Rough figures, taken from calculations and perturbed at random

approximate HSE06 gives the Ta_Hf-Zr_Hf complex in monoclinic HfO2 a binding energy (positive if they attract) (between neutral defects) of -0.02 eV.
approximate HSE06 predicts that the 1NN complex of a single Si atom replacing As with O substituting for As in zinc-blende GaAs has a fixed-charge binding energy for O_As(+1) + Si_As(-1) → O_As–Si_As(0) of 0.63 eV.
approximate HSE06 predicts that substitutional Mg on the Si sublattice paired with a F_i interstitial in 4H-SiC has a binding energy of the pair in charge state -1 of 2.29 eV.
approximate HSE06 predicts that Zn replacing a Ga atom paired with a Ga vacancy in beta-Ga2O3 [C2/m] (remark: Zn_Ga–v_Ga(+1) can rearrange into a lower defect; the host may rearrange around Zn_Ga–v_Ga(+1); Zn_Ga–v_Ga can rearrange into a lower defect; v_Ga(+1) can rearrange into a lower defect; the host may rearrange around v_Ga(+1); v_Ga can rearrange into a lower defect) has a pair binding energy at total charge +1 of 0.61 eV.
approximate HSE06 gives a Ga_Al substitution paired with an extra, interstitial N atom in wurtzite AlN an energy lowering upon pairing, Ga_Al(0) + N_i(+3) → Ga_Al–N_i(+3) of 0.25 eV.
approximate HSE06 predicts that C at a site normally held by Si next to a single Na interstitial in alpha-quartz SiO2 (remark: C_Si–Na_i can rearrange into a lower defect) has a binding energy (positive if they attract) (between neutral defects) of 2.03 eV.
approximate HSE06 gives Al at a Zr site paired with Ca substituting for Zr in monoclinic ZrO2 [P21/c] (remark: the host may rearrange around Al_Zr–Ca_Zr(-1); the host may rearrange around Ca_Zr(0)) an energy lowering upon pairing, Al_Zr(-1) + Ca_Zr(0) → Al_Zr–Ca_Zr(-1) of 1.03 eV.
approximate HSE06 gives a Mg atom occupying a Ga site beside Mg at a Ga site in zinc-blende GaP an association energy for Mg_Ga(-1) + Mg_Ga(-1) + h⁺ → Mg_Ga–Mg_Ga(-1) of 0.15 eV.
approximate HSE06 predicts that F on the O sublattice and interstitial O on neighbouring sites in Hf0.5Zr0.5O2 in hafnia's polar orthorhombic form, with Hf and Zr in alternate (001) planes (remark: the host may rearrange around F_O–O_i(0)) has a E_B (neutral) of 3.54 eV.
approximate HSE06 gives the nearest-neighbour pair of substitutional B on the Mg site and Na occupying one Mg site in rock-salt MgO a binding energy (positive if they attract) (B_Mg(0) + Na_Mg(-1) → B_Mg–Na_Mg(-1)) of -0.03 eV.
approximate HSE06 gives Be on Ga's site next to Zn on Ga's site in α-GaN (remark: the host may rearrange around Be_Ga–Zn_Ga(+1)) a binding energy of the complex formed via Be_Ga(0) + Zn_Ga(0) + h⁺ → Be_Ga–Zn_Ga(+1) of 0.89 eV.
approximate HSE06 predicts that substitutional Sb on the Ge site and a vacancy left by a missing Ge atom on neighbouring sites in argutite (GeO2) (remark: the host may rearrange around Sb_Ge–v_Ge(+1); v_Ge(0) can rearrange into a lower defect; the host may rearrange around v_Ge(0); v_Ge can rearrange into a lower defect) has a binding energy (positive if they attract) (Sb_Ge(+1) + v_Ge(0) → Sb_Ge–v_Ge(+1)) of 0.73 eV.
approximate HSE06 predicts that Al occupying one C site in the first coordination shell of a vacant C site in diamond has a binding energy (positive if they attract) (Al_C(0) + v_C(0) → Al_C–v_C(0)) of 7.09 eV.